Learned estimates of DFT results for possibly hypothetical materials

[ML-HSE06] Rb4Tc2I7BrCl4 in P4/m, No. 83: estimated electronic band gap = 2.1 eV
[ML-r2SCAN] CaAl2O4 in Fd-3m, No. 227, point defect V_Al^0, μ_Al at the Al-rich limit: defect formation enthalpy ΔH_f = 11.3 eV
[ML-r2SCAN] BaCaPdZn in R3m: E_form = -0.4 eV per atom
[ML-r2SCAN+rVV10] RbBeSbS3 in P21/m, No. 11: estimated electronic band gap = 1.9 eV
[ML-r2SCAN] Cs3TlF6 in I4/mmm, No. 139: E_form = -2.6 eV per atom
[ML-r2SCAN with HSE06 band edges] PdAsP in Cc, No. 9, point defect Pd_P, at the chemical potential limit most favorable to the defect (remark: further charges may be stable): formation energy with the Fermi level at midgap = 1.6 eV
[ML-HSE06] Nb4P3N in R-3m, No. 166: estimated electronic band gap = 0.0 eV
[ML-r2SCAN+U] U(PO4)F (2 1 0) surface in Pnma, No. 62, from the bulk band edges: ionization potential (IP) = 6.4 eV